Formula	Space group	Case	Functional	Remark	Result
Cu2GaAlSe2S2	C2	interstitial H, in the growth that favours it most	ML-r2SCAN with HSE06 band edges	further charges may be stable	charge-state -1 formation energy (EF at the VB maximum) 3.12 eV
Cu3NiTe8	#12	-	ML-r2SCAN+rVV10	-	ρ_calc 7.48 g cm⁻³
Nb2Rh9Al	P4/mmm	-	ML-DFT (r2SCAN)	-	imaginary part of the interband dielectric function at 1 eV 51.7
BaGe2Pd4Sr	#187	-	ML-DFT (r2SCAN)	-	plasmonic quality factor −ε1/ε2 at 633 nm 0.47
AgTlCdSiTe4	I-4	-	ML-r2SCAN+rVV10	-	average speed of sound 1.50 km s⁻¹
Ba2IBrF2	P4mm	-	ML-r2SCAN shifted to the HSE06 gap with spin–orbit coupling	-	α_direct at λ = 589 nm 0.0 per μm
Cl3Cr2I2PSTe	#1	-	ML-r2SCAN+rVV10	-	total magnetic moment per atom 0.001 μ_B/atom
CrCuRhSi	#12	-	ML-DFT (r2SCAN)	-	product of resistivity and mean free path 22.4 ×10⁻¹⁶ Ω m²
Mo4Ir3O12	P-1	interstitial Cu	ML-r2SCAN, against HSE06's band edges	-	energy separation between the deepest defect level and the nearest band edge 0.50 eV
MgZnAs2	P21/c	-	ML-r2SCAN+rVV10 and r2SCAN	-	effective longitudinal optical phonon frequency 26.7 meV
BSi2Ti6	#189	-	ML-DFT (r2SCAN)	-	unscreened free-carrier plasma energy ħω_p 3.00 eV
Mg3NiO4	#47	-	ML-DFT (r2SCAN)	-	vibrational free energy at 298 K 55 meV atom⁻¹
Al3C8MgZr6	#6	-	ML-DFT (r2SCAN)	-	12 component of the elastic stiffness tensor in Voigt notation 89 GPa
CaNb2Si17Y6	#139	-	ML-DFT (r2SCAN)	-	density of states at the Fermi level 0.366 per eV per atom
ZrS3 (zirconium trisulfide)	#11	F substitutional on S, optimal growth conditions for forming the defect	ML-r2SCAN+rVV10 with HSE06 band edges	further charges may be stable	charge-state 0 formation energy (EF at the VB maximum) 1.88 eV
Ag4In4Mg	#12	-	ML-DFT (r2SCAN)	-	resistivity–mean free path product along the best axis 10.6 ×10⁻¹⁶ Ω m²